| compound | symmetry | system | method | remark | result |
|---|---|---|---|---|---|
| Sc4RhAl3 | R-3m | (10-17) surface | ML-DFT (r2SCAN) | - | work function φ 3.61 eV |
| tetragonal Lu3Sc3CoCuPd5 | P4/mmm | - | ML-DFT (r2SCAN) | - | E_f -0.74 eV/atom |
| a-Ni71H22N7 (ρ = 1.746 g/cm³) | - | - | ML-r2SCAN+rVV10 | a learned potential made the glass | formation energy 0.17 eV/atom |
| monoclinic InVO2(SeO3)2 | P2_1/c | antisite vanadium on the In sublattice | ML-hybrid DFT (HSE06) | further charges may be stable | (+/0) charge transition level above the VBM 1.75 eV |
| tetragonal Mg6Ti2Cd3GeP6 | P4/mbm | - | ML-DFT (r2SCAN) | - | shear elastic modulus 34.8 GPa |
| Ba5Nb3CuO15 | Cmm2 | - | ML-DFT (r2SCAN) | - | E_f -2.79 eV/atom |
| amorphous Ti59Al41 oxide | - | - | ML-r2SCAN+rVV10 | a learned potential made the glass | mass per unit volume 3.67 g cm⁻³ |
| rhombohedral Be2Al8SiO16 | R3m | - | ML-hybrid DFT (HSE06) | - | estimated bandgap 7.22 eV |